Estimated by a model fitted to DFT

CdP₂(010)/triclinic HfZrO₄(101) [baddeleyite (-101)] stack | ML-predicted r²SCAN+rVV10 | work of separation 0.7 J/m²
OsO₂(110) (rutile type)/Ce(001) interface | ML-predicted r²SCAN+rVV10 (remark: this method has passed no lab check, and failed one on pairs that react) | work of separation 5.3 J/m²
Nb(110)/PtAl(111) stack | ML-predicted r²SCAN+rVV10 | work of separation 4.3 J/m²
InP(111)B/NaInSe₂(01-12) stack | ML-predicted r²SCAN+rVV10 | work of separation 0.9 J/m²
LiF(100)/NaF(100) stack | ML-predicted r²SCAN+rVV10 | work of separation 0.3 J/m²
Mo₅Ge₃(110)/ZrC(100) stack | ML-predicted r²SCAN+rVV10 | work of separation 3.2 J/m²
Ti(0001)/NiSb(10-10) stack | ML-predicted r²SCAN+rVV10 | work of separation 3.2 J/m²
Cd(10-10)/Ru(10-10) stack | ML-predicted r²SCAN+rVV10 | work of separation 3 J/m²